Machine-learning estimates, not calculations

Compound & Space group & System & Theory & Result \\
\hline
zinc-blende GaAs & - & In on the Ga sublattice immediately neighbouring Fe occupying one Ga site & ML-HSE06 & complex binding energy, Fe_Ga(0) + In_Ga(0) → Fe_Ga–In_Ga(0) 0.04 eV \\
4H-SiC & P63mc & Ge on C's site next to Ge on Si's site & ML-predicted HSE06 & binding energy associated with Ge_C(0) + Ge_Si(0) → Ge_C–Ge_Si(0) -0.1 eV \\
cubic In2O3 & - & Mg_In substitution next to Te at an O site & ML-predicted HSE06 & binding energy (positive if they attract) (Mg_In(-1) + Te_O(0) → Mg_In–Te_O(-1)) 0.44 eV \\
bulk 2H-WS2 & - & C on S's site next to Si on W's site & ML-estimated HSE06 & binding energy (positive if they attract) (C_S(0) + Si_W(0) → C_S–Si_W(0)) 0.51 eV \\
α-Al2O3 & - & single Ta atom replacing Al and Ca substituting for Al on neighbouring sites & ML-predicted HSE06 & energy lowering upon pairing, Ca_Al(-1) + Ta_Al(0) → Ca_Al–Ta_Al(-1) 0.27 eV \\
InGaZnO4 & P2/m & Li_In-Sr_Ga pair, an ordered alloy & ML-HSE06 & binding energy (positive if they attract) (Li_In(0) + Sr_Ga(+1) → Li_In–Sr_Ga(+1)) 1.65 eV \\
zinc-blende GaSb & - & complex of a Cl_Sb substitution and tellurium on the antimony site & estimated HSE06 & complex binding energy, Cl_Sb(+2) + Te_Sb(+1) → Cl_Sb–Te_Sb(+3) -0.29 eV \\
monoclinic HfO2 & P21/c & Al on Hf's site next to As on O's site & ML-predicted HSE06 & pair binding energy at total charge +2 3.07 eV \\
monoclinic ZrO2 & - & extra Cr atom between lattice sites next to the C-on-O substitution & ML-HSE06 & energy released by the reaction C_O(+1) + Cr_i(+1) → C_O–Cr_i(+2) 1.5 eV \\
wurtzite GaN & - & 1NN complex of substitutional Cu on the Ga site with Hf occupying one Ga site & surrogate HSE06 & binding energy of the complex formed via Cu_Ga(-2) + Hf_Ga(+1) → Cu_Ga–Hf_Ga(-1) 1.08 eV \\
In0.5Ga0.5As, with In and Ga in alternate (001) planes (the real alloy is mostly random) & - & 1NN complex of the Y-on-Ga substitution with Hf substituting for Ga & ML-HSE06 & stabilization energy of the pair in Hf_Ga(+1) + Y_Ga(0) → Hf_Ga–Y_Ga(+1) 0.02 eV \\
diamond-cubic Ge & Fd-3m & O at a Ge site paired with substitutional Te on the Ge sublattice & ML-HSE06 & pair binding energy for a Fermi level at mid-gap 1.65 eV \\
wurtzite AlN & - & Zn on Al's site next to interstitial Li & ML-HSE06 & E_B (neutral) 5.6 eV \\
diamond & - & Si-on-C substitution paired with the C_i defect at nearest-neighbour distance & estimated HSE06 & fixed-charge binding energy (q = +1) 1.29 eV \\
hafnon (HfSiO4) & - & nearest-neighbour configuration of Si on the Hf sublattice and one Mg atom in place of a host Hf atom & ML-HSE06 & binding energy (positive if they attract) (Fermi level at the conduction band's bottom) -0.95 eV \\
wurtzite ZnO & P63mc & complex of Mg replacing a Zn atom and a Cl interstitial & ML-predicted HSE06 & binding energy (positive if they attract) (Mg_Zn(0) + Cl_i(+1) → Mg_Zn–Cl_i(+1)) 0.13 eV \\
alpha-BeO & - & La occupying one Be site as a nearest neighbour of one K atom in place of a host Be atom & surrogate HSE06 & binding energy when E_F lies at the valence band's top 0.08 eV \\
zinc-blende AlAs & - & gallium in place of one arsenic atom paired with tellurium at an arsenic site & ML-estimated HSE06 & energy lowering upon pairing, Ga_As(-2) + Te_As(+1) → Ga_As–Te_As(-1) 0.7 eV \\
bulk 2H-WSe2 & - & Ti substituting for W paired with one Sr atom in place of a host W atom at nearest-neighbour distance & surrogate HSE06 & binding energy for all-neutral constituents 1.09 eV \\
β-Ga2O3 & - & nearest-neighbour configuration of a single Ti atom replacing Ga and Mn at an interstitial site & ML-predicted HSE06 & binding energy of the pair in charge state +4 -1.09 eV \\
bulk hexagonal BN & - & Al atom occupying a B site next to P replacing a B atom & surrogate HSE06 & defect-pair binding energy for Al_B(-1) + P_B(-1) → Al_B–P_B(-2) 0.94 eV \\
Hf0.5Zr0.5O2 in hafnia's polar orthorhombic form, with Hf and Zr in alternate (001) planes & - & Mg substituting for Hf paired with a missing Zr atom & ML-predicted HSE06 & energy gain upon Mg_Hf(-2) + v_Zr(-2) → Mg_Hf–v_Zr(-4) -0.02 eV \\
MgO & Fm-3m & boron atom occupying a magnesium site next to substitutional carbon on the oxygen sublattice & ML-predicted HSE06 & association energy for B_Mg(+1) + C_O(+2) → B_Mg–C_O(+3) 2.84 eV \\
zircon, ZrSiO4 & - & complex of iron replacing a zirconium atom and a Sn_Zr substitution & ML-predicted HSE06 & association energy for Fe_Zr(-2) + Sn_Zr(-2) → Fe_Zr–Sn_Zr(-4) -0.93 eV \\